Estimates for ideal, clean interfaces

At the surrogate r2SCAN+rVV10 level, magnesium tantalate (101) [P42/mnm] with a niobium diarsenide (001) [C2/m] overlayer (remark: this method failed a lab check: work of separation) shows an interface separation energy of 1.1 J m-2. At the surrogate r2SCAN+rVV10 level, IrGe (001) [Pnma] with a hafnium dihydride (101) [I4/mmm] overlayer shows an interface separation energy of 3.1 J m-2. At the surrogate r2SCAN+rVV10 level, magnesium antimonate (001) [P42/mnm] with a zirconium ditelluride (0001) [P-3m1] overlayer (remark: this method failed a lab check: work of separation) shows an interface separation energy of 0.4 J m-2. At the surrogate r2SCAN+rVV10 level, potassium hydride (110) [Fm-3m] with an YNiSb (110) [F-43m] overlayer shows an interface separation energy of 0.8 J m-2. According to surrogate r2SCAN+rVV10, gadolinium niobate (010) [C2/c] with a cadmium fluoride (110) [Fm-3m] overlayer has an interface separation energy of 1 J m-2. According to surrogate r2SCAN+rVV10, aluminum (001) deposited on zirconia (210) (polar orthorhombic hafnia type) (remark: this method failed a lab check: a work of adhesion's change between two substrates) has a work of interfacial separation per unit area of 1.2 J m-2. According to surrogate r2SCAN+rVV10, hafnium oxide (110) [Fm-3m] with a ZnPtF6 (01-12) [R-3] overlayer has an interface separation energy of 0.9 J m-2. According to surrogate r2SCAN+rVV10, iron (110) deposited on rock salt-type titanium carbide (001) (remark: this method has passed no lab check, and failed one on pairs that react) has a work of interfacial separation per unit area of 3.6 J m-2. According to surrogate r2SCAN+rVV10, ruthenium disulfide (100) [Pa-3] with an iron diphosphide (101) [Pnnm] overlayer has an interface separation energy of 2.9 J m-2. At the surrogate r2SCAN+rVV10 level, thallium bismuth telluride (0001) [R-3m] with a zinc selenide (111)A [F-43m] overlayer shows an interface separation energy of 0.3 J m-2. At the surrogate r2SCAN+rVV10 level, R-3c LaCuO3(01-12) on Pm-3m TmMg(100) shows an interface separation energy of 7.9 J m-2. At the surrogate r2SCAN+rVV10 level, nickel germanide (001) [Pnma] with a thorium (110) [Fm-3m] overlayer shows an interface separation energy of 3 J m-2.